Surrogate-model predictions

Calculations on the complex formed by Al at the Sn position and an interstitial vanadium atom in tetragonal rutile tin(IV) oxide with ML-predicted HSE yield a binding energy (positive if they attract) (Fermi level at mid-gap) of 2.08 eV. Calculations on In on Al's site next to interstitial Fe in alpha-Al2O3 in R-3c with ML-estimated HSE yield a binding energy (positive if they attract) (In_Al(0) + Fe_i(0) → In_Al–Fe_i(0)) of 0.36 eV. Calculations on the complex formed by Hf at the Ga position and an interstitial O atom in wurtzite gallium mononitride with ML-estimated HSE yield a binding energy (positive if they attract) (Fermi level at mid-gap) of 0.6 eV. With ML-predicted HSE, we obtain for Ni on Hf's site next to Y on Hf's site in monoclinic HfO2 in P21/c a binding energy (positive if they attract) (Ni_Hf(-1) + Y_Hf(-1) → Ni_Hf–Y_Hf(-2)) of 0.02 eV. With ML-HSE, we obtain for the complex formed by Ca at the La position and Ge at the La position in rhombohedral perovskite lanthanum aluminium oxide a binding energy (positive if they attract) (Fermi level at the conduction band's bottom) of -0.27 eV. With surrogate HSE, we obtain for the complex formed by C at the Si position and Y at the Si position in low quartz (silicon(IV) oxide) a binding energy (positive if they attract) (C_Si(0) + Y_Si(+1) → C_Si–Y_Si(+1)) of 1.72 eV. With ML-estimated HSE, we obtain for the complex formed by Ga at the Si position and Sn at the Si position in hafnon (hafnium(IV) silicate) a binding energy (positive if they attract) (Ga_Si(0) + Sn_Si(0) → Ga_Si–Sn_Si(0)) of 0.08 eV. With estimated HSE, we obtain for the complex formed by Mo at the Ga position and Zn at the Ga position in CuAu-I ordered In0.5Ga0.5As (an ordered alloy) a binding energy (positive if they attract) (between neutral defects) of 0.76 eV. With surrogate HSE, we obtain for Al on C's site next to interstitial Co in 4H-SiC in P63mc a binding energy (positive if they attract) (between neutral defects) of 2.28 eV. With surrogate HSE, we obtain for the complex formed by Fe at the Ga position and an interstitial Ni atom in β-gallium sesquioxide in C2/m, monoclinic a binding energy (positive if they attract) (Fe_Ga(0) + Ni_i(0) → Fe_Ga–Ni_i(0)) of 0.43 eV. With ML-predicted HSE, we obtain for the complex formed by Hf at the B position and Sr at the B position in boron nitride in F-43m, cubic a binding energy (positive if they attract) (Hf_B(+1) + Sr_B(-1) → Hf_B–Sr_B(0)) of 1.17 eV. With ML-HSE, we obtain for Ca on In's site next to Sc on In's site in bixbyite In2O3 in Ia-3 a binding energy (positive if they attract) (Fermi level at the host's own trapped hole's level) of 0.25 eV.